Source of all values: a machine-learned model estimating the named method's output, not calculations or measurements. Some random noise has been added.

What does estimated HSE06 give for the neutral-interstitial binding energy of the Pt_i defect attached to a vacancy decorated with one Ga on adjacent substitutional sites in Ge (Fd-3m)? 3.8 eV.
Q: What is the estimated HSE06 neutral binding energy (referenced to the two isolated neutral defects, positive if pairing is favoured) for Ge with Ag on the Ge sublattice sitting right next to substitutional Ga? A: 0.1 eV.
With the estimated HSE06 functional, the vacancy-dopant cluster binding energy (amount by which the neutral cluster lies below all its isolated neutral parts) for a single Se2S2V defect in silicon works out to 10.9 eV.
If estimated HSE06 is used for a single SV defect in Ge (Fd-3m) after capturing one Co atom in an interstitial position, the resulting capture energy (drop in energy on adding one neutral interstitial to the neutral cluster) is 2.9 eV.
Note on a vacancy whose nearest neighbours include one Mg and one Se in silicon: overall cluster binding energy (all species neutral, positive when more stable than the fully separated parts) with estimated HSE06 is 5.25 eV.
Going by estimated HSE06, the incremental binding energy (separate cluster and interstitial minus the combined complex, all neutral) for the vacancy-centred Ge3V cluster in silicon after capturing Cu at an interstitial site should be 3.7 eV.
Modelling a single Ca atom replacing Ge directly beside one Re atom in place of a host Si atom in SiGe (F-43m) with estimated HSE06, one finds that the neutral-pair binding energy (positive when the pair is more stable than its separate neutral parts) is 2.1 eV.
For reference, the estimated HSE06 pair dissociation energy (energy needed to split the neutral pair into isolated neutral defects) for the Nb-on-Ge substitution next to the Ru-on-Ge substitution in germanium is 1.8 eV.
